glassy Mg0.56Ba0.27Ti0.17O1.17 by ML-r2SCAN+rVV10 (remark: a learned potential made the glass) => formation energy relative to the pure elements -3.03 eV/atom
glassy Zn0.66W0.3Hf0.04O1.64 by ML-r2SCAN+rVV10 (remark: a learned potential made the glass) => dens. 6.17 g/cm³
Al3In2Ga9Ge2(10-10) (#150) by ML-RPBE => E_ads(O) from RPBE -0.64 eV
junction between LaGaO3 and NaSbO3 on a (001) PrScO3 substrate by an ML model of a dielectric-dependent hybrid with spin–orbit coupling (remark: this method failed a lab check) => valence band offset of LaGaO3 with respect to NaSbO3 0.47 eV
Rb2Si3Ge3Pb2O15 (#19) by ML-r2SCAN+U and HSE06 => static k value 9.9
SmAlPt (#20) by ML-r²SCAN => ωp 2.80 eV
BaSrCu (#6) by ML-r2SCAN+rVV10 => ωp 2.11 eV
SnSe2 monolayer supported on ZrC(100) by ML-r2SCAN+rVV10 => unrelaxed W_sep 0.89 J m-2